Estimates, from a fitted model

Each compound, then its ML-estimated band gap [eV]
K2OSi2 1.67
Nb2Te4S0.5O12.5 3.23
Se0.82Te0.18 1.47
Ce3NiGaO7 (cerium nickel gallium oxide) 2.41
CrNi0.15Pb0.85O4 (chromium nickel lead oxide) (P2_1/c) 1.87
Bi1.31Ge0.69S3 1.29
Pb0.95Sn0.05S (lead tin sulfide) 0.43
SmMgAsO 2.00